# A fitted model's guesses for possibly hypothetical materials (not calculations)

Compound & Functional & Remark & Contact angle [degrees] \\
\hline
Pt(111) coating on Ti$_{2}$N(101) (anti-rutile type) & ML-r2SCAN+rVV10 & this method failed a lab check & 4 \\
Sr(001) coating on MgSiN$_{2}$(100) (β-NaFeO2 type) & ML-r2SCAN+rVV10 & this method failed a lab check & 0 \\